Learned estimates of DFT results (not first-principles results).

According to ML-r²SCAN0, TiAlYSrO6 (space group Pc) has an estimated Eg of 6.05 eV.
According to ML-r²SCAN+rVV10, C12H18N8O6 (space group P-1) has an estimated Eg of 3.03 eV.
According to ML-r2SCAN, thorium molybdenum nitride (ThMo2N4) (space group Cmc21) has an estimated Eg of 0.00 eV.
According to ML-r2SCAN, lanthanum zinc zirconium oxide (La2ZnZrO6) (space group R-3) has an estimated Eg of 4.38 eV.